Approximate values from a learned model for real and hypothetical materials (not calculations).

ML-r²SCAN run on Mg3AlCu2 (No. 227) finished: electron-phonon resistivity at 300 K = 12.4 μΩ-cm
ML-r²SCAN run on CsK(NO3)2 (No. 15) finished: hole effective mass = 16.2 m_e